Rough figures, taken from calculations and perturbed at random.

We consider a BaSrTi2O6(110) [perovskite (100)]/Ag2ZnSnS4(001) junction, for which the approximate r²SCAN+rVV10 with HSE06 band edges E_c(BaSrTi2O6) - E_c(Ag2ZnSnS4) is about 0.65 eV.
The entry for P-1 Ca2V2O7(101) on C2/c Ta2O5(111) records the approximate r²SCAN+rVV10 with HSE06 band edges E_c(Ca2V2O7) - E_c(Ta2O5) as -0.5 eV.
For a Ba2ZrS4(001)/rhombohedral Al2O3(01-12) junction, the approximate r²SCAN+rVV10 with HSE06 band edges E_c(Ba2ZrS4) - E_c(Al2O3) is -4.35 eV.
The entry for a RhF3(01-12)/monoclinic HfZrO4(001) [ferroelectric hafnia (100)] junction records the approximate r²SCAN+rVV10 with HSE06 band edges E_c(RhF3) - E_c(HfZrO4) as -2.6 eV.
The E_c(SrTa2O6) - E_c(SrN2O6) for a SrTa2O6(001)/SrN2O6(110) junction, according to approximate r²SCAN+rVV10 with HSE06 band edges, is -0.71 eV.
The approximate r²SCAN+rVV10 with HSE06 band edges E_c(DyNiSb) - E_c(Te) for a DyNiSb(100)/Te(10-10) junction (remark: 4f levels left out) is 0.36 eV.
At the approximate r²SCAN+rVV10 with HSE06 band edges level, the E_c(CuInSe2) - E_c(LiI) for I-42d CuInSe2(110) on Fm-3m LiI(110) is -2.89 eV.
